1. Rb₃Sb₂ScSe₆ (C2/m): ML-r2SCAN+rVV10 valence-band hole effective mass 0.71 mₑ
2. Mn3PtO8 (R-3m): ML-r2SCAN+rVV10 valence-band hole effective mass 3.9 mₑ
3. NbSb₃O₇ (P1̄): ML-DFT (r2SCAN) valence-band hole effective mass 2.44 mₑ
4. Zr2Tl3Bi7Pb6O22 (Cmc21): ML-r2SCAN+rVV10 valence-band hole effective mass 2.47 mₑ
5. Cd₂CaBaO₂Te₂ (P3m1): ML-DFT (r2SCAN) valence-band hole effective mass 0.73 mₑ
6. Mg6CdAg4Br18 (P4/n): ML-r2SCAN+rVV10 valence-band hole effective mass 3.5 mₑ
7. Ga₄MnZnS₈ (C2): ML-DFT (r2SCAN) valence-band hole effective mass 3.4 mₑ
8. Li₂BGeO₃I (Pmn2₁): an ML model of a calculation of effective masses (r2SCAN on HSE06's structure, without spin-orbit coupling) average hole effective mass 1.36 mₑ
9. MoAl₆Sr₄O₁₆ (I4̄m2): ML-DFT (r2SCAN) valence-band hole effective mass 3.7 mₑ
10. alpha-gadolinium molybdate: ML-DFT (r2SCAN) valence-band hole effective mass 8.5 mₑ
11. Bi₆ZnO₁₆Se₂ (C2): ML-DFT (r2SCAN) valence-band hole effective mass 5.3 mₑ
12. Ra₄LiSb₃O₁₂ (Im3̄m): ML-DFT (r2SCAN) valence-band hole effective mass 2.82 mₑ
13. NH₄K₃Na₃Tl₃Be₄InAlF₂₂ (P1): ML-r2SCAN+rVV10 valence-band hole effective mass 7.3 mₑ
14. scandium oxide hydroxide (ScO(OH)) (P6₃mc): ML-r2SCAN+rVV10, averaged at 300 K average hole effective mass 1.92 mₑ
15. HfSc₃Rb₃Te₈ (R3̄m): ML-r2SCAN+rVV10 valence-band hole effective mass 0.37 mₑ
16. BaAl12O19 (P63/mmc): ML-DFT (r2SCAN) valence-band hole effective mass 2.54 mₑ